Q: What does ML-r2SCAN+rVV10 give for a film of rhombohedral RbYS2(10-14) on cubic Rb2Se(110) (remark: this method failed a lab check)?
A: The work per unit area to separate the interface into two free surfaces is 0.44 J/m².

Q: What does ML-r2SCAN+U give for monoclinic La2CoMnO6 (remark: without LO-TO splitting)?
A: The maximum zone-center phonon frequency (no LO-TO splitting) is 630 cm^-1.

Task: estimate the ML-r²SCAN result for ZrAgPAs in P4/nmm.
Answer: ρ(300 K) 24.6 μΩ cm

Q: What does ML-r2SCAN with HSE06 band edges give for S on Sr's site in RbSrPS4 in P21/m (remark: further charges may be stable)?
A: The ε(+1/0) − E_v is 0.61 eV.

Q: What does ML-r2SCAN, quasi-harmonic to first order give for CuBe3GaO5 in R3m?
A: The average linear CTE at room temperature (r2SCAN) is 5.4 10⁻⁶/K.

Q: What does ML-r²SCAN give for the (102) surface of Ta2Nb3Co3B24 in P4/mmm?
A: The E_vac − E_F is 4.67 eV.

Q: What does ML-r²SCAN give for Be2Mo15S20 in Pnn2?
A: The predicted E_gap is 0.00 eV.

Task: estimate the ML-r2SCAN+rVV10 result for Al3Sc(111)/YF3(010) (β-YF3 structure) (remark: this method failed a lab check).
Answer: reversible work per unit area to separate the interface into two free surfaces 0.41 J/m²

Task: estimate the ML-HSE06 result for a substitutional Sn impurity at the In site (Sn_In) in In4As3P in Pmm2 (remark: further charges may be stable).
Answer: ε(+1/0) − E_v 0.64 eV

Q: What does ML-r²SCAN give for VNi5Si6 in Cmmm?
A: The Drude plasma energy ħΩ_p is 3.28 eV.

Q: What does ML-r²SCAN give for Li3Ca2PN4 in P21?
A: The heat of formation is -1.00 eV/atom.

Task: estimate the ML-HSE06 result for Al on Si's site in Ag2BeSiSe4 in I-4 (remark: further charges may be stable).
Answer: ε(0/-1) − E_v 0.10 eV

Task: estimate the ML-r2SCAN+rVV10 result for a neutral S monovacancy (V_S) in Bi3SbS6 in Cm (S-rich growth conditions).
Answer: ΔE_f 1.55 eV

Q: What does an ML model of a dielectric-dependent hybrid + spin-orbit coupling give for a NaNbO3/PbZr0.5Ti0.5O3 heterostructure, strained to SrZr0.5Hf0.5O3 (001) (remark: this method failed a lab check)?
A: The electron barrier from NaNbO3 into PbZr0.5Ti0.5O3 is 0.81 eV.

Q: What does ML-r²SCAN give for Ba2Sn6Na in P-3m1?
A: The predicted E_gap is 0.00 eV.

Task: estimate the ML-r²SCAN result for MnCuPo2 in P4/nmm.
Answer: modulus of rigidity (G) 8.8 GPa